Approximate values from a learned model (not simulated directly)

C18H14O4S3 (P21), (10-1) surface, from the bulk band edges by ML-r2SCAN -> ionisation energy 5.29 eV
Al0.875Ga0.125N/In0.1875Ga0.8125N on ZnO(0001) by ML-HSE06+SOC (remark: this method failed a lab check) -> conduction band step from the first layer to the second layer -1.51 eV
YIr on Si(001), with segregated In by ML-r2SCAN with HSE06 band edges (remark: this method failed a lab check) -> Schottky barrier to the conduction band 0.30 eV
Ga₈GeAs₆Te (F-43m), (110) surface plane, from the bulk band edges by ML-r2SCAN -> ionisation energy 4.97 eV
GaCo₃Cu₃Ni₃ (I4/mcm), Ni diffusing interstitially, path: the easiest by ML-r2SCAN on a learned potential's paths -> migration barrier Em 0.36 eV
CsBC4N4 (I41/a) by ML-r2SCAN -> direction-averaged coefficient of linear thermal expansion (CLTE) at 300 K 25.2 ppm/°C
amorphous B42Al42Si16 oxide by ML-r2SCAN with HSE06's shift (remark: a learned potential made the glass; this method failed a lab check) -> estimated optical band gap Eg from the Tauc plot 6.84 eV
SiAlTiOxNy glass (Si:Al:Ti = 68:24:8, O:N = 88:12) by ML-HSE06 (remark: a learned potential made the glass) -> estimated Eg including tail states 3.75 eV
MnSbTe₃ (Pnma) by ML-r2SCAN+rVV10 -> plasma frequency ωp 1.78 eV
FrFe2Cl7 (Cm) by ML-r2SCAN+U -> formation energy per atom -1.29 eV atom⁻¹
junction between In₀.₆₈₇₅Al₀.₃₁₂₅As₀.₃₇₅P₀.₆₂₅ and In₀.₄₃₇₅Al₀.₁₂₅Ga₀.₄₃₇₅As₀.₇₅Sb₀.₂₅ on GaAs(110) by ML-HSE06+SOC (remark: this method failed a lab check) -> valence band step from the second layer to the first layer -0.77 eV
a-HfO₂ covered by crystalline V₃AlC₄, with 4.5 O/nm² at the interface by ML-r2SCAN (remark: a learned potential made the glass) -> unrelaxed work of separation 3.40 J m-2